These calculated values have been blurred a little, so none is exact.

As for the orthorhombic TlF(001)/rocksaline MgMoN2(10-10) interface, the electron barrier from MgMoN2 into TlF with approximate r2SCAN+rVV10 with HSE06 band edges comes out at -0.63 eV.
For the α-BiTaO4(010)/orthorhombic InGaN2(010) [wurtzite (10-10)] interface, the approximate r2SCAN+rVV10 with HSE06 band edges electron barrier from InGaN2 into BiTaO4 is about 1.10 eV.
The approximate r2SCAN+rVV10 with HSE06 band edges electron barrier from Ca2ZnN2 into GaS for the hexagonal GaS(0001)/tetragonal Ca2ZnN2(001) interface is -1.48 eV.
Q: What is the approximate r2SCAN+rVV10 with HSE06 band edges electron barrier from BN into CdBr2 for the 4H-CdBr2(0001) [4H polytype]/c-BN(110) interface? A: -1.32 eV.
For the electron barrier from RbSmSe2 into PaOBr3 of C2/m PaOBr3(001) on R-3m RbSmSe2(10-11) (remark: 4f levels left out), approximate r2SCAN+rVV10 with HSE06 band edges yields about -1.02 eV.
Within the approximate r2SCAN+rVV10 with HSE06 band edges approximation, the electron barrier from Ca4Sb2O into MoS2 for R3m MoS2(0001) on I4/mmm Ca4Sb2O(001) takes the value -1.1 eV.
Entry for Pca21 ZrO2(100) on I-42d SiO2(110): approximate r2SCAN+rVV10 with HSE06 band edges electron barrier from SiO2 into ZrO2 = about -1.0 eV.
We consider the orthorhombic FeP2(010)/monoclinic ZrO2(110) interface, for which the approximate r2SCAN+rVV10 with HSE06 band edges electron barrier from ZrO2 into FeP2 is -1.18 eV.
The electron barrier from GeO2 into CaS that approximate r2SCAN+rVV10 with HSE06 band edges assigns to Fm-3m CaS(100) on P42/mnm GeO2(100) is about 3.1 eV.
Estimated electron barrier from CdCl2 into K2S3 for the orthorhombic K2S3(100)/rhombohedral CdCl2(0001) interface (approximate r2SCAN+rVV10 with HSE06 band edges): about 1.0 eV.
Question: For the tetragonal BaTiO3(100)/cubic RbCl(100) interface, what is the electron barrier from RbCl into BaTiO3 in approximate r2SCAN+rVV10 with HSE06 band edges? Answer: -1.89 eV.
